Estimates from a network trained on simulations (not simulated directly):

When P12H8CoN4O2 in Pbcm is calculated with ML-r²SCAN+rVV10 shifted to the HSE06 gap, the optical birefringence (λ → ∞) is 0.12. When Rb2LaNaSe4 in P2/m is calculated with ML-r²SCAN+rVV10 shifted to the HSE06 gap, the optical birefringence (λ → ∞) is 0.3. We ran ML-r²SCAN+rVV10 shifted to the HSE06 gap on As4Se3SI4 in P1 and found that its optical birefringence (λ → ∞) is 0.4. When YSc(BO₃)₂ in No. 148 is calculated with ML-r²SCAN shifted to the HSE06 gap, the optical birefringence (λ → ∞) is 0.06. We ran ML-r²SCAN shifted to the HSE06 gap on ZnMgPdF₆ in No. 41 and found that its optical birefringence (λ → ∞) is 0.04. We ran ML-r²SCAN+U shifted to the HSE06 gap on Na2Fe(HAsO3)2 in Pnma and found that its optical birefringence (λ → ∞) is 0.04. We ran ML-r²SCAN+rVV10 shifted to the HSE06 gap on RbMnAs in No. 129 and found that its optical birefringence (λ → ∞) is 0.20. We ran ML-r²SCAN+rVV10 shifted to the HSE06 gap on MgTiCl₆ in No. 162 and found that its optical birefringence (λ → ∞) is 0.06. We ran ML-r²SCAN+rVV10 shifted to the HSE06 gap on C22H16Nb2O2 in P-1 and found that its optical birefringence (λ → ∞) is 0.22. We ran ML-r²SCAN shifted to the HSE06 gap on V₄In₂HN₈Cl in No. 159 and found that its optical birefringence (λ → ∞) is 0.20. We ran ML-r²SCAN+rVV10 shifted to the HSE06 gap on Cs2As3SBr4Cl9 in R3 and found that its optical birefringence (λ → ∞) is 0.06. We ran ML-r²SCAN shifted to the HSE06 gap + SOC on Ca2HgSbAs in Cmc21 and found that its optical birefringence (λ → ∞) is 0.26.